A fitted model's guesses for possibly hypothetical materials (not first-principles results).

Calculations on Ba$_3$SbAs (No. 14) with ML-HSE yield an estimated band gap of 1.20 eV.

Calculations on Al32NiTe16As16P (Pc) with ML-HSE yield an estimated band gap of 1.03 eV.

Calculations on Rb2NiO3 (Cmcm) with ML-HSE yield an estimated band gap of 2.10 eV.

With ML-HSE, we obtain for MoPdAs (Amm2) an estimated band gap of 0.00 eV.